Machine-learning estimates, not calculations

We ran estimated HSE06 on F on Si's site next to Si on C's site in 4H-SiC [P63mc] and found that its binding energy (positive if they attract) (between neutral defects) is 2.73 eV.

When K on Ga's site next to Sn on Ga's site in β-Ga2O3 [C2/m] is calculated with ML-predicted HSE06, the binding energy (positive if they attract) (K_Ga(-1) + Sn_Ga(+1) → K_Ga–Sn_Ga(0)) is 0.48 eV.

We ran ML-HSE06 on a defect pair of substitutional Fe on the Ga site and substitutional Y on the Ga site (Fe_{Ga}–Y_{Ga}) in wurtzite GaN [No. 186] and found that its binding energy (positive if they attract) (Fermi level at the conduction band's bottom) is 0.13 eV.

When Mg on Hf's site next to interstitial Cu in HfZrO4 [Pc] (an ordered alloy) is calculated with surrogate HSE06, the binding energy (positive if they attract) (Mg_Hf(-2) + Cu_i(+2) → Mg_Hf–Cu_i(0)) is 1.54 eV.

When a defect pair of substitutional O on the Se site and an interstitial O atom (O_{Se}–O_{i}) in 2H-WSe2 is calculated with ML-HSE06, the binding energy (positive if they attract) (Fermi level at the conduction band's bottom) is 0.48 eV.

When C on Si's site next to Nb on Si's site in alpha-quartz SiO2 [P3221] is calculated with ML-estimated HSE06, the binding energy (positive if they attract) (Fermi level at the conduction band's bottom) is 1.28 eV.

When a defect pair of substitutional C on the O site and substitutional Fe on the In site (C_{O}–Fe_{In}) in bixbyite In2O3 [No. 206] is calculated with surrogate HSE06, the binding energy (positive if they attract) (C_O(+6) + Fe_In(0) → C_O–Fe_In(+6)) is 0.97 eV.

When a defect pair of substitutional As and an interstitial vanadium atom in cubic diamond (C) is calculated with estimated HSE06, the binding energy (positive if they attract) (As_C(+1) + vanadium_i(+2) → As_C–vanadium_i(+3)) is -1.58 eV.

When a hafnium divacancy (V_{Hf}–V_{Hf}) in m-HfO2 is calculated with ML-predicted HSE06, the binding energy (positive if they attract) (v_Hf(-2) + v_Hf(-1) → v_Hf–v_Hf(-3)) is 1.54 eV.

We ran ML-HSE06 on In on Zr's site next to interstitial Na in monoclinic ZrO2 [P21/c] and found that its binding energy (positive if they attract) (In_Zr(0) + Na_i(+1) → In_Zr–Na_i(+1)) is 0.27 eV.

When a defect pair of substitutional Sc on the Al site and substitutional Y on the Al site (Sc_{Al}–Y_{Al}) in alpha-Al2O3 [No. 167] is calculated with ML-predicted HSE06, the binding energy (positive if they attract) (Sc_Al(0) + Y_Al(0) → Sc_Al–Y_Al(0)) is 0.11 eV.

We ran ML-predicted HSE06 on a defect pair of substitutional S and an interstitial Cr atom (S_{Ge}–Cr_{i}) in diamond-cubic Ge and found that its binding energy (positive if they attract) (between neutral defects) is 1.39 eV.

We ran estimated HSE06 on a defect pair of substitutional Cl on the P site and a vacancy on the In sublattice (Cl_{P}–V_{In}) in zinc-blende InP and found that its binding energy (positive if they attract) (Cl_P(+2) + v_In(-3) → Cl_P–v_In(-1)) is 2.8 eV.

When a defect pair of substitutional Be on the Ti site and substitutional Zn on the Sr site (Be_{Ti}–Zn_{Sr}) in tetragonal SrTiO3 [No. 140] is calculated with ML-HSE06, the binding energy (positive if they attract) (Be_Ti(0) + Zn_Sr(+1) → Be_Ti–Zn_Sr(+1)) is 0.45 eV.

When a defect pair of substitutional Cl on the O site and a vacancy on the Mg sublattice (Cl_{O}–V_{Mg}) in rock-salt MgO is calculated with ML-estimated HSE06, the binding energy (positive if they attract) (Cl_O(+1) + v_Mg(+1) → Cl_O–v_Mg(+2)) is 1.6 eV.

We ran ML-HSE06 on a defect pair of substitutional Se on the O site and substitutional Sn on the Ga site (Se_{O}–Sn_{Ga}) in InGaZnO4 [No. 10] (an ordered alloy) and found that its binding energy (positive if they attract) (Se_O(+2) + Sn_Ga(+1) → Se_O–Sn_Ga(+3)) is -1.02 eV.

We ran estimated HSE06 on a defect pair of substitutional Pd and an interstitial O atom (Pd_{Si}–O_{i}) in c-Si and found that its binding energy (positive if they attract) (between neutral defects) is 0.57 eV.

We ran estimated HSE06 on a defect pair of substitutional Al on the Ga site and substitutional Cl on the As site (Al_{Ga}–Cl_{As}) in zinc-blende GaAs [No. 216] and found that its binding energy (positive if they attract) (Al_Ga(0) + Cl_As(0) → Al_Ga–Cl_As(0)) is 0.36 eV.

We ran estimated HSE06 on a defect pair of substitutional Mg on the B site and a vacancy on the N sublattice (Mg_{B}–V_{N}) in hexagonal BN and found that its binding energy (positive if they attract) (Fermi level at the conduction band's bottom) is 2.23 eV.

When Ag on In's site next to Sc on Ga's site in CuAu-I ordered InGaAs2 [P-4m2] (an ordered alloy) is calculated with estimated HSE06, the binding energy (positive if they attract) (Ag_In(-1) + Sc_Ga(0) → Ag_In–Sc_Ga(-1)) is 0.04 eV.

We ran ML-HSE06 on a defect pair of substitutional Al on the Zn site and a Zn self-interstitial (Al_{Zn}–Zn_{i}) in wurtzite ZnO [No. 186] and found that its binding energy (positive if they attract) (Al_Zn(+1) + Zn_i(+2) + 2 e⁻ → Al_Zn–Zn_i(+1)) is -0.68 eV.

When a defect pair of substitutional C on the Ce site and substitutional Sb on the Ce site (C_{Ce}–Sb_{Ce}) in ceria (CeO2) [No. 225] is calculated with estimated HSE06, the binding energy (positive if they attract) (C_Ce(0) + Sb_Ce(+1) → C_Ce–Sb_Ce(+1)) is 0.7 eV.

We ran ML-estimated HSE06 on a defect pair of substitutional C on the O site and an interstitial Ni atom (C_{O}–Ni_{i}) in quartz-type GeO2 and found that its binding energy (positive if they attract) (Fermi level at the conduction band's bottom) is 1.11 eV.

We ran ML-HSE06 on La on W's site next to interstitial Cu in 2H-WS2 [P63/mmc] and found that its binding energy (positive if they attract) (Fermi level at the valence band's top) is 0.53 eV.

We ran ML-estimated HSE06 on a defect pair of substitutional Lu on the B site and substitutional Na on the B site (Lu_{B}–Na_{B}) in cubic BAs [No. 216] and found that its binding energy (positive if they attract) (Lu_B(0) + Na_B(0) + h⁺ → Lu_B–Na_B(+1)) is 0.7 eV.

When a defect pair of substitutional K on the Si site and substitutional Ti on the Si site (K_{Si}–Ti_{Si}) in ZrSiO4 [No. 141] is calculated with ML-predicted HSE06, the binding energy (positive if they attract) (K_Si(-2) + Ti_Si(0) → K_Si–Ti_Si(-2)) is 0.33 eV.